Properties predicted by machine learning for materials that may not exist (not calculations).

Calculations on the (101) surface of Er3FeSn2 (Pnma) with an ML model of the study of adsorption in HSE06+D4 (starting from r²SCAN+rVV10's structures) yield an adsorption energy of CO by HSE06+D4 of -2.9 eV.
With ML-r²SCAN, we obtain for SiO2/HfO2 (amorphous, oxide dipole layer with Dy/Gd = 50/50, Dy + Gd dose: 3.6×10¹⁴ atoms/cm²) (remark: a learned potential made the glass; this method failed a lab check; the HfO2 is largely crystalline) a threshold shift of -0.42 V.
Calculations on Ba3CuF18Mg3Os (No. 14) with ML-r²SCAN yield a hole mass of 33 m_e.
With ML-r²SCAN, we obtain for Fe73Al5B22 glass (at.%) (remark: a learned potential made the glass) a formation energy of 0.0 eV/atom.
Calculations on the amorphous HfO2–Ta3Au interface with ML-r²SCAN (remark: a learned potential made the glass) yield a unrelaxed work of separation of 2.6 J/m².
With ML-r²SCAN, we obtain for CaCu2Te2 (No. 166) a mean linear thermal expansion at 300 K of 19 ppm/K.
Calculations on Cd2KTe4Tl (No. 121) with ML-r²SCAN+rVV10 yield a static permittivity of 13.
With ML-r²SCAN with hybrid band edges, we obtain for amorphous Sm0.7Ta0.3O1.8 on GaN (remark: a learned potential made the glass; this method failed a lab check; 4f levels left out) an electron barrier of 1.6 eV.
Calculations on Zr2Ge2AsTe (P4/nmm) with ML-r²SCAN+rVV10 yield a bulk modulus of 85 GPa.
Calculations on PbHfO3/BaSnO3 on PbZr0.75Sn0.25O3(001) with an ML model of a dielectric-dependent hybrid+SOC (remark: this method failed a lab check) yield a hole barrier from the first layer into the second of 1.3 eV.
With ML-r²SCAN, we obtain for AlBO3(10-14) (No. 167) an adsorption energy of O by r2SCAN of 3.0 eV.
Calculations on Nb2Pd3Se8 (Pca21) with ML-r²SCAN+rVV10 yield a bulk modulus of 35 GPa.
Calculations on amorphous Si0.91Al0.09O0.093N1.241 with ML-r²SCAN with HSE06's shift (remark: a learned potential made the glass; this method failed a lab check) yield an estimated Tauc gap of 4.6 eV.
Calculations on Pd13Pt2 (No. 160) with ML-r²SCAN yield a bulk modulus of 193 GPa.
With ML-r²SCAN and r²SCAN+rVV10, we obtain for GaGeLi2Se4Tl (No. 12) an electronic permittivity of 7.4.
With ML-HSE06+SOC, we obtain for the AlGaP (87.5% Al)/AlAsP (81.25% P) heterojunction, coherently strained to (001)-oriented GaAs (remark: this method failed a lab check) an electron barrier from the first layer into the second of 0.0 eV.